Machine-learning estimates, not calculations

formula  space group  case  functional  result
InGaZnO4  P2/m  Si_Ga substitution paired with an extra, interstitial oxygen atom, an ordered alloy  ML-estimated HSE06  binding energy of the pair in charge state +1 0.21 eV
zinc-blende InP  F-43m  I_P-In_P complex  ML-estimated HSE06  complex binding energy, I_P(+2) + In_P(-2) → I_P–In_P(0) 0.91 eV
ferroelectric orthorhombic HfO2  -  magnesium at a hafnium site beside substitutional boron on the hafnium sublattice  surrogate HSE06  stabilization energy of the pair in B_Hf(-3) + Mg_Hf(-2) → B_Hf–Mg_Hf(-5) -0.51 eV
cubic In2O3  -  tungsten at an indium site beside a Li_In substitution  surrogate HSE06  fixed-charge binding energy (q = +1) 2.56 eV
germanium  -  interstitial F beside an I atom occupying a Ge site  estimated HSE06  Fermi-level-dependent binding energy at mid-gap 1.1 eV
wurtzite GaN  -  nearest-neighbor pair of a F interstitial and La replacing a Ga atom  ML-predicted HSE06  binding energy for La_Ga(+1) + F_i(+1) → La_Ga–F_i(+2) 0.5 eV
rutile GeO2  P42/mnm  single P atom replacing Ge directly beside the Fe interstitial  ML-HSE06  neutral binding energy 1.26 eV
monoclinic ZrO2  P21/c  Be in place of one Zr atom next to Ca replacing a Zr atom  estimated HSE06  binding energy (positive if they attract) (Be_Zr(-2) + Ca_Zr(-2) → Be_Zr–Ca_Zr(-4)) -0.33 eV
4H-SiC  -  single B atom replacing C immediately neighbouring the Te_C substitutional defect  ML-predicted HSE06  binding energy (attraction positive) for B_C(-1) + Te_C(+2) → B_C–Te_C(+1) 1.1 eV
C  Fd-3m  vacancy of C next to interstitial Cu  ML-estimated HSE06  association energy for v_C(-1) + Cu_i(+1) → v_C–Cu_i(0) 5.84 eV
SiGe, ordered as zinc blende (the real alloy is random)  -  C_Si substitutional defect next to F occupying one Si site  surrogate HSE06  complex binding energy for total charge +2 0.43 eV
bulk 2H-WSe2  -  Cd on the W sublattice with the Ti-on-W substitution as its nearest neighbour  estimated HSE06  complex binding energy with E_F at mid-gap -0.02 eV